Q: What does ML-r2SCAN give for SrP2O6 (P-31m)?
A: The electronic permittivity by r2SCAN is 2.93.

Q: What does ML-r2SCAN+rVV10 give for SrYAgTeSe2 (Cmcm)?
A: The hole mass is 0.55 m_e.